Surrogate-model predictions

Crystal; Theory; Remark; Work of separation [J m-2]
yttrium monosilicide (010) on top of BaAgP(11-20); ML-predicted r²SCAN+rVV10; this method failed a lab check: work of separation; 1.4
Mo2GaC(0001) on top of LaCd(111); ML-predicted r²SCAN+rVV10; -; 3
NbRh3(111) on top of niobium ditelluride (20-1); ML-predicted r²SCAN+rVV10; -; 2
niobium(110) on top of barium ditelluride (112); ML-predicted r²SCAN+rVV10; this method failed a lab check: work of separation; 2.1
film of cerium(111) on Pd-terminated PdCoO2(0001); ML-predicted r²SCAN+rVV10; this method has passed no lab check, and failed one on pairs that react; 4.8
Sc5Ge3(0001) on top of niobium arsenide (103); ML-predicted r²SCAN+rVV10; -; 2.3
LiC(011) on top of disilicon dinitride oxide (110); ML-predicted r²SCAN+rVV10; -; 1.9
ZrPtGe(001) on top of ruthenium diboride (100); ML-predicted r²SCAN+rVV10; -; 3.6
ceria(111) on top of potassium bismuthide (0001); ML-predicted r²SCAN+rVV10; -; 0.7
calcium(111) on top of hafnium ditelluride (0001); ML-predicted r²SCAN+rVV10; -; 1.6
platinum(110) on top of gallium phosphide (100); ML-predicted r²SCAN+rVV10; this method failed a lab check: work of separation; 4.2
pentatungsten trisilicide (101) on top of dicobalt silicide (001); ML-predicted r²SCAN+rVV10; -; 4.4
Fm-3m Th(111) on Pnma Sr2Ge(100); ML-predicted r²SCAN+rVV10; this method failed a lab check: work of separation; 1
Pd(111) on Ta-ended TaB2(0001) (aluminium diboride structure); ML-predicted r²SCAN+rVV10; this method has passed no lab check, and failed one on pairs that react; 5.5
neodymium monotelluride (100) on top of lutetium titanate (100); ML-predicted r²SCAN+rVV10; this method failed a lab check: work of separation; 1.1
I4/mmm In(110) on Fm-3m Cu(110); ML-predicted r²SCAN+rVV10; -; 2.2
hexagonal boron nitride (0001) on top of xenon(111); ML-predicted r²SCAN+rVV10; -; 0.2
boron arsenide (111)B on top of RbDyO2(0001); ML-predicted r²SCAN+rVV10; -; 0.6
I4/mmm SrGa4(101) on P63/mmc MoSe2(0001); ML-predicted r²SCAN+rVV10; this method failed a lab check: work of separation; 0.8
HfMo2(100) on top of potassium(110); ML-predicted r²SCAN+rVV10; -; 1.2
ThRh3(110) on top of RbTmS2(10-14); ML-predicted r²SCAN+rVV10; this method failed a lab check: work of separation; 1.8
V3B4(001) on top of KNdTe2(10-14); ML-predicted r²SCAN+rVV10; this method failed a lab check: work of separation; 1.5
film of barium(110) on potassium bromide (001); ML-predicted r²SCAN+rVV10; this method failed a lab check: a work of adhesion's change between two substrates; 0.2
lithium orthoniobate (110) on top of silver bromide (110); ML-predicted r²SCAN+rVV10; -; 0.5